MgAl2SnO6 [Pna2_1] / ML-r2SCANh / clamped-ion dielectric permittivity ε(∞) 3.17